# Machine-learning estimates for known or invented materials

ML-r2SCAN meta-GGA run on (100) Th2Ti2Hf5Sn10 surface in P-1 finished: surface energy = 1.08 J/m2
ML-r2SCAN meta-GGA run on (100) Ca2Mn2Ge2C surface in C2/m finished: surface energy = 1.31 J/m2